Note: every value here is a machine-learned estimate of the named method's result; none was calculated or measured. Some random noise has been added.

Estimated r2SCAN predicts the interfacial segregation energy (energy at the preferred interface site, taking the semiconductor interior as zero) for Ir on Si(001) with As on a host lattice site at the interface (remark: an idealized interface) to be -1.24 eV.
Checked the estimated HSE06 pair binding energy for a single W vacancy paired with a single B atom replacing W at nearest-neighbour distance in monolayer WSe2 (remark: all defects neutral) and got 1.2 eV.
The short answer is that the estimated HSE06 interstitial trapping energy (energy before capture minus energy after, neutral charge states throughout) for a single Zn3V defect in Ge (Fd-3m) with one Al atom in an interstitial position attached is about 3.3 eV.
In the case of SiGe with a single Sb atom replacing Ge sitting right next to Al at a site normally held by Si, the binding energy (energy released when two neutral defects form a neutral pair) from estimated HSE06 is 1.42 eV.
[estimated HSE06] The binding energy (energy released when two neutral defects form a neutral pair) for substitutional B on the Si site as a nearest neighbour of the Sc interstitial in SiGe, ordered as zinc blende (the real alloy is random) is about 1.45 eV.
Within the estimated HSE06 approximation, the pair binding energy (energy of the isolated neutral defects minus that of the neutral pair) for the nearest-neighbour pair of substitutional Ge on the Si site and Fe on the Hf sublattice in hafnon, HfSiO4 takes the value about 0.9 eV.
In this work, the dopant segregation energy (best interface site relative to the semiconductor interior, negative if the interface is preferred) for Cr at an interstitial site sitting between the amorphous La0.8Si0.2O1.6 film and the Si(001) surface (remark: an idealized interface; a learned potential made the glass) at the estimated r2SCAN level is -0.9 eV.
If you need the best-site segregation energy (interface minus semiconductor interior) for a substitutional Al atom at the SiGe(110) face beneath a layer of YSi (remark: an idealized interface), estimated r2SCAN gives -0.5 eV.
For Co substituting for Ge directly beside La occupying one Ge site in rutile GeO2, the association energy (energy released on pairing, with all species neutral) at the estimated HSE06 level of theory is 0.52 eV.
Note that the estimated r2SCAN interface segregation energy for an interface between Y2In and Si(111) containing an interstitial Pt atom (remark: an idealized interface) is -3.6 eV.
Evaluating the sequential binding energy (energy with which the preformed neutral cluster holds one further neutral interstitial) for the defect in silicon made by adding one Cl atom in an interstitial position to a cluster of two B substituted next to a vacancy with estimated HSE06 gives about 4.9 eV.
The estimated HSE06 prediction for the defect binding energy (pair and separate parts all uncharged, positive means bound) of an extra Ag atom between lattice sites as a nearest neighbour of an extra Ni atom between lattice sites in GeO2 (P42/mnm) is 0.7 eV.
Estimated r2SCAN work of adhesion (energy per area to part the interface into relaxed surfaces, leaving the impurity where the energy is lower) for rhenium diboride-type ReB2(11-20) covered first with 12.0 atoms of O per square nanometre and then with RuAl(110) (remark: not checked against measurements): 1.7 J/m².
The estimated HSE06 prediction for the neutral complex binding energy of a defect pair in SiGe, ordered as zinc blende (the real alloy is random) with Se on the Si sublattice next to an extra Pt atom between lattice sites is about 0.92 eV.
The binding energy for Na at a site normally held by Zn and an empty Ga lattice site side by side in InGaZnO4 (remark: all defects neutral), according to estimated HSE06, is -0.4 eV.
